Estimated by a model fitted to DFT

We ran ML-predicted HSE06 hybrid DFT on the Br_O–S_O pair in monoclinic HfO2 (space group P21/c) (remark: shallow levels aren't counted) and found that its transition level below conduction band (+1/-1) is 0.55 eV.
We ran ML-estimated HSE06 hybrid DFT on the O_Si–Te_C pair in 4H-SiC and found that its binding energy (positive if they attract) (between neutral defects) is 3.62 eV.
We ran ML-estimated HSE06 hybrid DFT on the Ba_Al–Mn_Al pair in α-Al2O3 (remark: shallow levels aren't counted) and found that its transition level below conduction band (+1/0) is 6.64 eV.